Machine-learning estimates (not first-principles results):

With ML-r²SCAN, we obtain for Ca2La3ZnGe4 (P-4m2) an rms Fermi velocity ⟨v_F²⟩^(1/2) of 2.93 ×10⁵ m/s.
Calculations on Y2Co (No. 139) with ML-r2SCAN+rVV10 yield an rms Fermi velocity ⟨v_F²⟩^(1/2) of 3.63 ×10⁵ m/s.
Calculations on La14Fe14CoCu14Ru8 (C2/c) with ML-r²SCAN yield an rms Fermi velocity ⟨v_F²⟩^(1/2) of 1.86 ×10⁵ m/s.
With ML-r²SCAN, we obtain for Ti4Co2N (No. 227) an rms Fermi velocity ⟨v_F²⟩^(1/2) of 1.37 ×10⁵ m/s.